Estimated by a model fitted to DFT

Crystal  Symmetry  System  Theory  Remark  Result
cubic GaAs  -  Sn at a Ga site next to interstitial K  ML-predicted HSE06  -  charge-neutral pair binding energy -0.07 eV
4H-SiC  -  Ga_Si substitution next to nitrogen replacing a silicon atom  ML-estimated HSE06  -  binding energy (positive if they attract) (between neutral defects) 2.48 eV
diamond cubic Si  Fd-3m  C on the Si sublattice adjacent to an interstitial Mn atom  estimated HSE06  -  fixed-charge binding energy for C_Si(0) + Mn_i(+2) → C_Si–Mn_i(+2) -0.09 eV
C  -  -1 state of Sb atom at an interstitial site, diamond-cubic  estimated r2SCAN  -  migration energy 5.8 eV
CaF2  Fm-3m  interstitial In atoms in the +1 charge state, fluorite-type  surrogate HSE06  -  migration enthalpy 1.15 eV
bulk hexagonal BN  -  Be substituting for B directly beside a single Sr atom replacing B  ML-predicted HSE06  -  charge-conserving binding energy for Be_B(0) + Sr_B(+1) → Be_B–Sr_B(+1) 1.88 eV
CdTe  -  Be_Cd-V_Cd pair [-2], zinc-blende  surrogate HSE06  -  rate-limiting migration barrier 1.62 eV
α-Al2O3  -  1NN complex of one C atom in place of a host O atom with Ta at a site normally held by Al  ML-predicted HSE06  shallow levels aren't counted  transition level for -1/-2 relative to the VBM 7.02 eV